Estimated by a model fitted to DFT

ML-estimated r2SCAN+rVV10 gives a LaTe (100)/hexagonal NbN (10-10) junction an interfacial work of separation of 2.03 J m⁻².
ML-estimated r2SCAN+rVV10 predicts that a FePt (001)/BaWO4 (112) junction (remark: this method failed a lab check: work of separation) has an interfacial work of separation of 0.99 J m⁻².
ML-estimated r2SCAN+rVV10 predicts that a VB (010)/TlF3 (010) junction (remark: this method failed a lab check: work of separation) has an interfacial work of separation of 5.43 J m⁻².
ML-estimated r2SCAN+rVV10 gives a bcc W (110)/YPt2 (111) junction an interfacial work of separation of 4.56 J m⁻².
ML-estimated r2SCAN+rVV10 gives a SrSn (111)/Nb (111) junction an interfacial work of separation of 2 J m⁻².
ML-estimated r2SCAN+rVV10 gives a PrH2 (111)/ZrN (100) junction an interfacial work of separation of 1.53 J m⁻².
ML-estimated r2SCAN+rVV10 gives a Pt (100)/YIr2 (110) junction an interfacial work of separation of 4.44 J m⁻².
ML-estimated r2SCAN+rVV10 gives a Ba2CaWO6 (110)/PbZrO3 (001) junction an interfacial work of separation of 2.7 J m⁻².